Estimates for ideal, clean interfaces

Pnma ThS2 (011)/Ama2 Sr2SnS4 (010) junction / estimated r2SCAN+rVV10 / interfacial work of separation: 0.87 J m⁻²
P63/mmc Ru2B3 (10-12)/Pm-3m HfRu (100) junction / estimated r2SCAN+rVV10 / interfacial work of separation: 5.09 J m⁻²
P-421c Pd4Se (001)/Pm-3m HoHg (110) junction / estimated r2SCAN+rVV10 / interfacial work of separation: 3.54 J m⁻²
Cmcm SrSn(111) on Fm-3m Ni(110) / estimated r2SCAN+rVV10 / interfacial work of separation: 2.51 J m⁻²
Pm-3m TmMg(100) on P42/nmc ZrO2(001) / estimated r2SCAN+rVV10 (remark: this method failed a lab check: work of separation) / interfacial work of separation: 2.74 J m⁻²
Fd-3m MgRh2O4 (100)/Fm-3m CaSe (100) junction / estimated r2SCAN+rVV10 / interfacial work of separation: 1.89 J m⁻²
Fm-3m Co(100) on P63/mmc CuScO2(11-20) / estimated r2SCAN+rVV10 (remark: this method failed a lab check: work of separation) / interfacial work of separation: 1.43 J m⁻²
Fm-3m ScB12(111) on P63mc BeO(0001)B / estimated r2SCAN+rVV10 (remark: this method failed a lab check: work of separation) / interfacial work of separation: 2.99 J m⁻²
Pnma Na2S5 (110)/F-43m CuI (110) junction / estimated r2SCAN+rVV10 / interfacial work of separation: 0.38 J m⁻²
Pnma IrGe (011)/Pc Ag2ZnSiO4 (010) junction / estimated r2SCAN+rVV10 (remark: this method failed a lab check: work of separation) / interfacial work of separation: 1.97 J m⁻²
Be (0001)/W5Si3 (101) stack / estimated r2SCAN+rVV10 (remark: this method has passed no lab check, and failed one on pairs that react) / interfacial work of separation: 3.36 J m⁻²
I4/mcm Co2B (101)/R-3m Y2C (0001) junction / estimated r2SCAN+rVV10 / interfacial work of separation: 3.73 J m⁻²
Ce (111)/W-terminated W2B (001) stack / estimated r2SCAN+rVV10 (remark: this method has passed no lab check, and failed one on pairs that react) / interfacial work of separation: 3.93 J m⁻²
Fm-3m Au(110) on Cmcm BaPd(010) / estimated r2SCAN+rVV10 / interfacial work of separation: 1.91 J m⁻²
P63/mmc Hf (10-10)/F-43m BP (100) junction / estimated r2SCAN+rVV10 (remark: this method failed a lab check: work of separation) / interfacial work of separation: 4.32 J m⁻²
I4/mcm W2B (101)/Im-3m Mo (110) junction / estimated r2SCAN+rVV10 / interfacial work of separation: 5.43 J m⁻²
Im-3m Li(100) on P3121 AlAsO4(01-12) / estimated r2SCAN+rVV10 (remark: this method failed a lab check: work of separation) / interfacial work of separation: 2.98 J m⁻²
P63mc MoN (10-10)/Pm-3m LaCd (110) junction / estimated r2SCAN+rVV10 / interfacial work of separation: 2.99 J m⁻²
P-3m1 Pr2O2S (01-11)/R-3m RbErS2 (10-11) junction / estimated r2SCAN+rVV10 / interfacial work of separation: 0.93 J m⁻²
I-42d AgGaTe2 (101)/P42/mnm ZnF2 (100) junction / estimated r2SCAN+rVV10 / interfacial work of separation: 0.31 J m⁻²
Fd-3m NdMg2(110) on Pm-3m Sr3BiN(110) / estimated r2SCAN+rVV10 (remark: this method failed a lab check: work of separation) / interfacial work of separation: 1.05 J m⁻²
I4/mmm NbGa3 (101)/P212121 BaGeO3 (001) junction / estimated r2SCAN+rVV10 (remark: this method failed a lab check: work of separation) / interfacial work of separation: 0.81 J m⁻²
Zn (0001)/Sr-terminated SrHfO3 (010) stack / estimated r2SCAN+rVV10 (remark: this method failed a lab check: a work of adhesion's change between two substrates) / interfacial work of separation: 0.94 J m⁻²
Amm2 BaTiO3 (100)/F-43m GaP (110) junction / estimated r2SCAN+rVV10 / interfacial work of separation: 0.66 J m⁻²